Within ML-PBE0, Na3ThF7 (Cm) is found to have an enthalpy of formation of -3.5 eV per atom.